# Properties predicted by machine learning (not first-principles results)

Crystal, Symmetry, Case, Functional, Remark, Result
Ba3Mo2O9, R-3m, "neutral oxygen-site vacancy, O-rich growth conditions", ML-DFT-r2SCAN, -, defect formation energy 4.16 eV
Ag4TiGe3S8, R-3m, (12-32) surface, ML-DFT-r2SCAN, -, surface energy 0.27 J/m2
Li3Nb6O11, P-3m1, "migration of the lithium vacancy, ion charge: 2, path: the easiest", ML-HSE06 on a learned potential's paths, -, migration barrier 0.87 eV
K4CeO4, C2/m, -, ML-DFT-r2SCAN, -, mean lattice thermal conductivity with one isotope of each element at 300 K by the Boltzmann equation in r2SCAN 2.78 W/(m K)
ScTiTaO6, P4_2nm, -, ML-DFT-HSE06, -, estimated band gap 4.05 eV
Sc2IrGa3, P6_3/mmc, -, ML-DFT-r2SCAN, -, plasma frequency 2.23 eV
"Hg0.125Zn0.875Se0.625Te0.375/In0.25Al0.75As0.6875Sb0.3125 heterojunction, pseudomorphic on InP(110)", -, -, ML-HSE06 + SOC, this method failed a lab check, electron barrier from the first layer into the second 0.50 eV
"indium arsenide/AlxGa1−xAs (x = 0.9375) heterojunction, pseudomorphic on GaAs(110)", -, -, ML-HSE06 + SOC, this method failed a lab check, hole barrier from the first layer into the second 0.93 eV
ZnHfCoIr, P4/mcc, -, ML-DFT-r2SCAN, -, energy of formation -0.52 eV/atom
tetragonal niobium phosphide (001) on top of tetragonal Ca4As2O (101), -, -, ML-r2SCAN+rVV10 with HSE06 band edges, this method failed a lab check, electron barrier 0.27 eV
Pd3Si2Al (010) surface, P2_1/c, -, an ML model of the study of adsorption in HSE06 (starting from r2SCAN+rVV10's structures), -, adsorption energy of CO by HSE06 -0.67 eV
hexagonal Ru7B3 (11-20) on top of orthorhombic LaOS (110), -, -, ML-r2SCAN+rVV10 with HSE06 band edges, this method failed a lab check, electron barrier 1.75 eV
Li-terminated lithium aluminate (101) (γ-LiAlO2 type) with a rhodium (001) overlayer, -, -, ML-r2SCAN+rVV10, this method failed a lab check, work of separation 0.99 J/m²
B6As, Cmcm, "arsenic interstitial migration, ion charge: 3, path: the easiest", ML-HSE06 on a learned potential's paths, -, migration barrier 1.05 eV
TiRh3/6H-SiC (0001) metal-semiconductor junction, -, -, ML-DFT-r2SCAN, -, interface energy 0.77 J/m²
Ba5Gd8Mg4O21, I4/m, -, ML-DFT-r2SCAN, -, electronic permittivity 4.12
hexagonal Nb2AlC (0001) on top of t-HfO2 (001), -, -, ML-r2SCAN+rVV10 with HSE06 band edges, this method failed a lab check, electron barrier 1.42 eV
LaYGe, I4/mmm, "La–Y antisite pair, charge: 0", ML-DFT-r2SCAN, -, energy to exchange two nearby atoms 0.36 eV
amorphous Al35Ta26Mg26Nb13 oxide, -, -, ML-r2SCAN with HSE06's shift, a learned potential made the glass; this method failed a lab check, estimated Tauc gap 4.65 eV
fcc copper (100) on top of cubic magnesium sulfide (100), -, -, ML-r2SCAN+rVV10 with HSE06 band edges, this method failed a lab check, electron barrier 1.11 eV
a-Si0.1Sb0.13Se0.77, -, -, ML-DFT-HSE06, a learned potential made the glass, estimated gap without tail states 1.96 eV
ZnInAsS, R3m, -, ML-r2SCAN and r2SCAN+rVV10, -, electronic permittivity 8.3
Y3GaO6, R-3, -, ML-r2SCAN0, without LO-TO splitting, top optical phonon 652 cm-1
CaSiO3, P2_1/c, hydrogen interstitial, "an ML model of the study of a defect (r2SCAN, against HSE06's band edges)", further charges may be stable, "defect's formation energy in mid-gap, under the growth that favours it 1.08 eV"
Mg4Nb2Al4Si3Os8, Cmmm, -, ML-DFT-r2SCAN, -, energy of formation -0.41 eV/atom
Zr3Au on Ga2AsP(001), -, -, ML-DFT-r2SCAN, -, interface energy -0.67 J/m²
TmTa4Si3IrAu3, P4/nmm, (113) surface, ML-DFT-r2SCAN, -, adsorption energy of F by r2SCAN -2.29 eV
Sc5AlSnBiSb3, P212121, -, ML-DFT-PBEsol, -, estimated band gap 0.00 eV
NaBaSnNbO6, F-43m, -, ML-DFT-r2SCAN, -, energy of formation -2.60 eV/atom
"β-Al1.5In0.25Ga0.25O3/β-AlGaO3 heterojunction, pseudomorphic on β-Ga2O3(−201)", -, -, an ML model of a dielectric-dependent hybrid + SOC, this method failed a lab check, electron barrier from the first layer into the second -0.20 eV
monolayer WSe2 on TiC(100), -, -, ML-r2SCAN+rVV10, -, unrelaxed work of separation 0.43 J/m²
Ga32O47Te, C2, -, ML-B3LYP, -, estimated band gap 2.60 eV